Formula	Space group	Functional	ΔHf [eV atom⁻¹]
triclinic In3NiC4O20	P1, #1	ML-r2SCAN+U	-1.19
LaCrO3	Ima2	ML-r2SCAN+U	-3.16
triclinic CaAl2Si6O16	P1, #1	ML-DFT (r2SCAN)	-3.13
tetragonal MnOs2Se5	P42/nmc, #137	ML-r2SCAN+rVV10	-0.27
orthorhombic Hf2Ta7V2BiAs2	Cmmm, #65	ML-DFT (r2SCAN)	-0.27
orthorhombic K2NaCaBr5	Cmc21, #36	ML-r2SCAN+rVV10	-2.05
tetragonal CeAuAsO	P4/nmm, #129	ML-DFT (r2SCAN)	-1.87
TbVS4	P1	ML-r2SCAN+rVV10	-1.50